Surrogate-model predictions

At the surrogate r²SCAN+rVV10 level, Sn (101)/PrB6 (111) shows an interface separation energy of 1 J/m2.

According to surrogate r²SCAN+rVV10, Fm-3m SrSe(100) on C2/c LaNbO4(22-1) has an interface separation energy of 0.7 J/m2.

At the surrogate r²SCAN+rVV10 level, C2/m NbTe2(20-1) on Cmcm ZrSi(001) shows an interface separation energy of 1.1 J/m2.

According to surrogate r²SCAN+rVV10, Ti5Si3 (10-11)/CoB (210) has an interface separation energy of 4.1 J/m2.